Approximate values from a learned model for real and hypothetical materials (not simulated directly)

Ni(111) on a rock salt-structured SrO(001) substrate / ML-r2SCAN+rVV10 (remark: this method failed a lab check) / work of separation: 1.04 J m-2
Ba(110) on a MnP-structured IrSi(011) substrate / ML-r2SCAN+rVV10 (remark: this method failed a lab check) / work of separation: 2.39 J m-2
Ni(111) on an anti-CdI2-structured Ta2C(0001) substrate / ML-r2SCAN+rVV10 (remark: this method failed a lab check) / work of separation: 5.60 J m-2
Bi(0001) on a fluorite-structured CaF2(111) substrate / ML-r2SCAN+rVV10 (remark: this method failed a lab check) / work of separation: 0.20 J m-2
K(110) on a TaN-terminated TaN(11−21) (ε-TaN type) substrate / ML-r2SCAN+rVV10 (remark: this method failed a lab check) / work of separation: 0.88 J m-2
Fe(110) on a molybdenum disilicide-structured MoSi2(001) substrate / ML-r2SCAN+rVV10 (remark: this method failed a lab check) / work of separation: 4.28 J m-2
In(101) on a rutile-structured SnO2(101) substrate / ML-r2SCAN+rVV10 (remark: this method failed a lab check) / work of separation: 1.40 J m-2
Pd(111) on an anti-rutile-structured Ti2N(110) substrate / ML-r2SCAN+rVV10 (remark: this method failed a lab check) / work of separation: 4.38 J m-2
CuPd(110) on an Al-terminated γ-LiAlO2-structured LiAlO2(101) substrate / ML-r2SCAN+rVV10 (remark: this method failed a lab check) / work of separation: 1.41 J m-2
Rh(001) on an aluminium diboride-structured YB2(10−11) substrate / ML-r2SCAN+rVV10 (remark: this method failed a lab check) / work of separation: 4.45 J m-2
CoAl(110) on ZnF2(100) (rutile structure) / ML-r2SCAN+rVV10 (remark: this method failed a lab check) / work of separation: 1.03 J m-2
Al(001) on an anti-CdI2-structured Nb2C(01−11) substrate / ML-r2SCAN+rVV10 (remark: this method failed a lab check) / work of separation: 3.15 J m-2
Hf(0001) on a rock salt-structured MgO(110) substrate / ML-r2SCAN+rVV10 (remark: this method failed a lab check) / work of separation: 2.51 J m-2
Zn(0001) on Mo-ended Mo2B(001) (CuAl2 structure) / ML-r2SCAN+rVV10 (remark: this method failed a lab check) / work of separation: 3.33 J m-2
Cd(0001) on a B-terminated aluminium diboride-structured NbB2(0001) substrate / ML-r2SCAN+rVV10 (remark: this method failed a lab check) / work of separation: 1.65 J m-2
CuPd(110) on a zircon-structured HfSiO4(100) substrate / ML-r2SCAN+rVV10 (remark: this method failed a lab check) / work of separation: 1.01 J m-2
AgMg(110) on Pt-ended PtCoO2(0001) (delafossite structure) / ML-r2SCAN+rVV10 (remark: this method failed a lab check) / work of separation: 4.50 J m-2
Rh(111) on a N-terminated antiperovskite-structured Ti3AlN(001) substrate / ML-r2SCAN+rVV10 (remark: this method failed a lab check) / work of separation: 4.46 J m-2
Al3Sc(111) on W-ended W2B(001) (CuAl2 structure) / ML-r2SCAN+rVV10 (remark: this method failed a lab check) / work of separation: 4.15 J m-2
CuZn(110) on a N-terminated ε-Fe2N-structured Ta2N(11−21) substrate / ML-r2SCAN+rVV10 (remark: this method failed a lab check) / work of separation: 2.01 J m-2
Zn(0001) on a Mo-terminated A15-structured Mo3Si(001) substrate / ML-r2SCAN+rVV10 (remark: this method failed a lab check) / work of separation: 2.70 J m-2
Ru(0001) on a CuAl2-structured Ta2Si(101) substrate / ML-r2SCAN+rVV10 (remark: this method failed a lab check) / work of separation: 5.18 J m-2
AgMg(110) on a MnP-structured PtSi(011) substrate / ML-r2SCAN+rVV10 (remark: this method failed a lab check) / work of separation: 2.16 J m-2
Ir(111) on S-ended Ti2SC(0001) (211 MAX structure) / ML-r2SCAN+rVV10 (remark: this method failed a lab check) / work of separation: 2.06 J m-2
Au(111) on a C40-structured NbSi2(0001) substrate / ML-r2SCAN+rVV10 (remark: this method failed a lab check) / work of separation: 2.71 J m-2
Sn(100) on TaSi2(10−11) (C40 structure) / ML-r2SCAN+rVV10 (remark: this method failed a lab check) / work of separation: 1.75 J m-2
NiAl(110) on a ζ-Fe2N-structured W2C(111) substrate / ML-r2SCAN+rVV10 (remark: this method failed a lab check) / work of separation: 3.06 J m-2
Ru(0001) on a Ta-terminated ε-Fe2N-structured Ta2N(10−11) substrate / ML-r2SCAN+rVV10 (remark: this method failed a lab check) / work of separation: 5.32 J m-2
Ir(111) on a Ta-terminated 211 MAX-structured Ta2AlC(0001) substrate / ML-r2SCAN+rVV10 (remark: this method failed a lab check) / work of separation: 6.50 J m-2
NiAl(110) on a K-terminated cubic perovskite-structured KMgF3(001) substrate / ML-r2SCAN+rVV10 (remark: this method failed a lab check) / work of separation: 0.35 J m-2
Bi(0001) on a rhombohedral perovskite-structured LaAlO3(10−10) substrate / ML-r2SCAN+rVV10 (remark: this method failed a lab check) / work of separation: 0.35 J m-2
Zn(0001) on a rutile-structured SnO2(110) substrate / ML-r2SCAN+rVV10 (remark: this method failed a lab check) / work of separation: 1.12 J m-2